Estimates for ideal, clean interfaces

formula  method  remark  work of separation [J/m2]
P4/mbm Ta3B2(100) on I-42d CuInS2(101)  ML-predicted r2SCAN+rVV10  this method failed a lab check: work of separation  2.8
rock-salt PaN(111)/hexagonal InGaO₃(0001) interface  ML-predicted r2SCAN+rVV10  this method failed a lab check: work of separation  4.5
Os(0001) on Co-ended CoSi(111) (FeSi structure)  ML-predicted r2SCAN+rVV10  this method has passed no lab check, and failed one on pairs that react  4.1
La(001) on MoC(10−11) (tungsten carbide structure)  ML-predicted r2SCAN+rVV10  this method has passed no lab check, and failed one on pairs that react  3.1
tetragonal ZnGeAs₂(100)/monoclinic Al₂O₃(100) interface  ML-predicted r2SCAN+rVV10  -  0.3
cubic Ca(100)/hexagonal WN(101̄2) interface  ML-predicted r2SCAN+rVV10  -  2.3
CsCl-type NdHg(100)/cubic HfB₁₂(100) interface  ML-predicted r2SCAN+rVV10  -  3.9
rock-salt TmN(100)/rhombohedral Ba₂PCl(101̄4) interface  ML-predicted r2SCAN+rVV10  -  0.7
hexagonal SrPd₅(0001)/hexagonal Ti(101̄0) interface  ML-predicted r2SCAN+rVV10  -  5.2
tetragonal CoPt(101)/tetragonal Ba₂ZnN₂(101) interface  ML-predicted r2SCAN+rVV10  this method failed a lab check: work of separation  0.8
F-43m ZrCoBi(100) on F-43m CdS(100)  ML-predicted r2SCAN+rVV10  -  1.9
tetragonal Hf₃Te₂(001)/rock-salt KI(100) interface  ML-predicted r2SCAN+rVV10  this method failed a lab check: work of separation  0.2
tetragonal SrNb₄O₆(001)/hexagonal Si₃N₄(101̄0) interface  ML-predicted r2SCAN+rVV10  this method failed a lab check: work of separation  2.2
hexagonal MgB₂(101̄1)/rock-salt KI(110) interface  ML-predicted r2SCAN+rVV10  this method failed a lab check: work of separation  0.4
C15 NdMg₂(111)/rhombohedral Al₂O₃(011̄2) interface  ML-predicted r2SCAN+rVV10  this method failed a lab check: work of separation  1.7
orthorhombic IrGe(001)/triclinic HfZrO₄(001) [baddeleyite (001)] interface  ML-predicted r2SCAN+rVV10  this method failed a lab check: work of separation  1.2
tetragonal ZrS(001)/CrB-type NiB(010) interface  ML-predicted r2SCAN+rVV10  -  1.4
hexagonal SrPd₅(101̄0)/hexagonal MgTe(101̄0) interface  ML-predicted r2SCAN+rVV10  this method failed a lab check: work of separation  1.6
rhombohedral InF₃(011̄2)/hexagonal GaN(101̄0) interface  ML-predicted r2SCAN+rVV10  -  1.3
tetragonal MnIr(110)/hexagonal AuSn(0001) interface  ML-predicted r2SCAN+rVV10  -  3
fcc Th(111)/tetragonal Mn₂Au(110) interface  ML-predicted r2SCAN+rVV10  -  2.6
α2-Ti₃Al(0001)/WC-type MoP(0001) interface  ML-predicted r2SCAN+rVV10  -  5.2
cubic Mo₃Si(100)/cubic MgAu(100) interface  ML-predicted r2SCAN+rVV10  -  2.9
P4/mmm TiAlN2(001) [rock salt (100)] on R-3m NaScO2(10-14)  ML-predicted r2SCAN+rVV10  this method failed a lab check: work of separation  1.1